Estimates, from a fitted model

For each compound: ML-estimated Debye temperature [kelvin]; ML-estimated total thermal conductivity [W/(cm K)]; ML-estimated melting point [K]
Pd$_{0.91}$Ni$_{0.09}$ (Im-3m): 290 0.67 1652
BaGe$_{2}$Pd$_{2}$: 230 0.130 1388
Mo$_{3}$P$_{2}$: 480 0.172 2078
MoNb$_{4}$Si$_{3}$: 490 0.195 2622
Al$_{2}$CeNi$_{2}$: 300 0.181 1398
Pd$_{0.2}$Rh$_{0.8}$: 440 1.13 1985
Mn$_{2}$RhSb (I-4m2): 250 0.062 1444
As$_{3}$In$_{2}$Na$_{3}$: 220 0.0184 1081